Estimates, from a fitted model

# ML-estimated band gap [electron-volts]; ML-estimated bulk modulus [GPa]; ML-estimated Debye temperature θ_D [K]; ML-estimated formation enthalpy [eV per atom]
In3CdKBr12 = 3.6 12.5 120 -1.15
LiAlGe2S6 = 3.4 32.3 300 -0.88
Ag2Mo3O10 = 2.9 66 260 -1.60
Cu2CdGeS2.94Se1.06 = 1.8 73 270 -0.49
Ba2InAsS5 = 2.6 42.0 240 -1.39
Sb2Se1.07S1.93 (space group Pnma) = 1.4 28.6 200 -0.28
monoclinic Sc3PrS6 (space group P2_1/m, monoclinic) = 1.9 82 360 -2.25
Tb2HgSe4 = 1.3 61 180 -1.57